According to ML-r²SCAN with HSE06 band edges, In on Ga's site in InGa2AlO6 (C2) (remark: further charges may be stable) has a transition level above valence band (0/-1) of 4.5 eV. According to ML-HSE06, a N-for-S substitution in RuSSe (Pmn2_1, No. 31) (remark: further charges may be stable) has a transition level above valence band (0/-1) of 0.6 eV.